Estimates, from a fitted model

For each compound: ML-estimated static dielectric constant; ML-estimated Young's modulus [GPa]; ML-estimated high-frequency dielectric constant; ML-estimated shear modulus [GPa]
CaHoMoS4Cl3 is 10.6 39.2 4.9 15
AgIn₀.₉₈Sn₀.₀₂O₂ is 9.3 91 4.7 34
O₇Os₂Yb₂ is 18.9 220 7.8 80
RbNaSnO₃ is 8.7 74 2.9 29
BeAlGeO₄(OH) is 7.1 217 2.9 90
P1̄ Co₇P₆Li₄O₂₄ is 7.9 107 2.9 43
BiAlS3 is 28.4 49.2 7.8 20
P₂PdO₇ is 6.4 93 4.0 38
Cu₂SmTaO₆ is 21.0 164 4.9 63
BeH₂Se₂ is 5.4 23.8 3.9 9
Sr₄Nb₂O₉ is 16.0 132 3.8 50
TbSbO3 is 14.1 92 4.4 35
Fm3̄m Ba₂GeSnO₆ is 18.5 255 4.2 100
ZnSeMoO₆ is 12.6 69 4.1 26
LaCu₄B₃Te₁₀ is 14.2 47.8 11 19
HZnVO₄ is 9.8 92 3.9 34
Sr₄GaB₃O₁₀ is 9.4 95 2.9 38
scandium sesquiselenide (Sc₂Se₃) is 20.0 82 8 34
RbNa2H3O3 is 8.0 37.6 2.4 15
Co₃BAsO₇ is 8.9 115 3.4 45
CuPdF₄ is 5.4 64 2.9 24
La₃Sc₅O₁₂ is 23.5 213 4.3 80
V0.03Pt0.97O2 is 14.8 208 11 80
K2TiO3 is 10.4 63 3.1 24